Estimates, from a fitted model

For each compound: ML-estimated Debye θ [K]; ML-estimated melting temperature [kelvin]; ML-estimated volume per atom [Å³]
NdCo4Se12: 306, 1283, 19.5
SiIn2S: 254, 886, 26
Pt3In5: 233, 1353, 19.8
Sr2MgTe0.1W0.9S6: 270, 1389, 23
Mn3Ge2Te6: 156, 958, 28
ZnNi2As2: 282, 1137, 14.7
Ru0.25Fe0.75: 453, 1682, 12.4
V2.6Fe0.4: 447, 1869, 13.3
LuBiIn: 160, 1248, 27
Cr0.9Ni0.1Sb2: 283, 1117, 22
CaZn2Sn2: 241, 949, 23
CeCuIr2: 192, 1630, 17.1
Y2FeGe2: 342, 1735, 20
Nb0.6Re0.2CoSb: 328, 1507, 17.4
PAuO4: 233, 820, 14.1
Fe0.02Pt0.98: 240, 1896, 15.1